# Approximate values from a learned model for possibly hypothetical materials

NbIr/GaN (10-10) contact; ML-r2SCAN with HSE06 band edges (remark: this method failed a lab check); Schottky barrier Φ_n: 0.85 eV
tetragonal CaCs2F4 [I4/mmm, tetragonal], (001) surface plane, from the bulk band edges; ML-r2SCAN; VBM depth below vacuum: 6.54 eV
monoclinic BaCu2GeSe2S2 [C2, monoclinic]; ML-HSE06; estimated bandgap: 1.88 eV
cubic HoRa2AsO6 [Fm-3m, cubic], single As ↔ Ho site swap, charge: 0; ML-r2SCAN; formation energy of a close antisite pair: 3.96 eV
Ba0.5Sr0.5HfO3/SrSnO3 on KNbO3(001); an ML model of a dielectric-dependent hybrid + spin-orbit coupling (remark: this method failed a lab check); ΔE_c (SrSnO3 relative to Ba0.5Sr0.5HfO3): -1.74 eV
Ca-terminated orthorhombic perovskite-structured CaZrO3 (010)/Cu (111) interface; ML-r2SCAN+rVV10 (remark: this method failed a lab check); W_sep: 1.03 J/m2
rhombohedral RbLuO2 (10-14)/monoclinic TaON (100) junction; ML-r2SCAN+rVV10 (remark: this method failed a lab check); W_sep: 1.08 J/m2
orthorhombic LaGe2 [Cmmm, orthorhombic]; ML-r2SCAN; formation energy from the elements: -0.71 eV per atom